Machine-learning estimates (not calculations).

compound	symmetry	system	functional	remark	result
Co with Be in solid solution (600 K)	-	-	ML-DFT (r2SCAN)	-	intergranular segregation free energy -0.3 eV
MgCdSeS	R3m	(10-17) surface, from the bulk band edges	ML-r²SCAN+rVV10	-	VBM depth below vacuum 6.0 eV
titania (TiO₂)	Pbca, No. 61	C at the O position	ML-DD-RSH-CAM	further charges may be stable	(1+/0) charge transition level above the VBM 3.7 eV
MnTaSbO6	Cc	-	ML-DFT (r2SCAN)	-	ion-clamped dielectric constant (r²SCAN) 4.5